# Neural-network predictions for known or invented materials

With ML-RPBE, we obtain for the (100) facet of BaSrCu<sub>2</sub>S<sub>3</sub> in No. 107 an adsorption energy of O by RPBE of 1.1 eV. Calculations on a vacant scandium site in Cu<sub>2</sub>ScGaO<sub>4</sub> in No. 164 (in the growth that favours it most) with ML-r²SCAN with HSE06 band edges (remark: further charges may be stable) yield a formation energy with Fermi level in mid gap of 2.4 eV. Calculations on Pb<sub>2</sub>ZrVS<sub>6</sub> in No. 225 with ML-r²SCAN yield a plasma frequency of 1.4 eV. With ML-r²SCAN, we obtain for BaCr<sub>3</sub>S<sub>4</sub> in No. 31 an estimated band gap of 0.6 eV. Calculations on the (131) facet of Li<sub>2</sub>Cd<sub>5</sub>FeCuO<sub>8</sub> in No. 12 (from the bulk band edges) with ML-HSE06 yield an ionization energy of 4.8 eV. With ML-HSE06+SOC, we obtain for the In<sub>0.4375</sub>Ga<sub>0.5625</sub>As/Al<sub>0.25</sub>Ga<sub>0.75</sub>As heterojunction on GaAs(001) (remark: this method failed a lab check) a hole barrier from the first layer into the second of 0.3 eV. With ML-r²SCAN, we obtain for cobalt in molybdenum at 550 K a free energy of segregation to grain boundaries of -1.1 eV. With ML-r²SCAN, we obtain for an isolated Si solute atom in Zr in No. 194 a heat of solution from its element of -1.0 eV. With ML-r²SCAN, we obtain for BeO in No. 160 a static permittivity of 7. Calculations on Li<sub>2</sub>Ta<sub>5</sub>Cr<sub>2</sub>Ga in No. 65 with ML-r²SCAN yield a phonon-limited resistivity at 300 K of 64 μΩ cm. With ML-r²SCAN+rVV10, we obtain for hexagonal BaAgP (10-10) on a tetragonal SnO (001) substrate (remark: this method failed a lab check) a work of separation of 0.4 J/m². Calculations on C-ended WC (0001) with a Pb (111) overlayer with ML-r²SCAN+rVV10 (remark: this method failed a lab check) yield a work of separation of 2.3 J/m². Calculations on the largely disordered Zr<sub>3</sub>W/amorphous HfO<sub>2</sub> interface, with 2 O/nm² at the interface with ML-r²SCAN (remark: a learned potential made the glass) yield a unrelaxed work of separation of 3.8 J/m². Calculations on Ge<sub>3</sub>AsP<sub>2</sub> in No. 12 with ML-r²SCAN+D4 yield a shear modulus of 23 GPa. Calculations on amorphous Zr79Sn21 oxide with ML-r²SCAN (remark: a learned potential made the glass) yield a static dielectric constant of 21. Calculations on CsLaSnBr₆ in #5 with ML-r²SCAN+U+rVV10 yield an estimated band gap of 3.4 eV.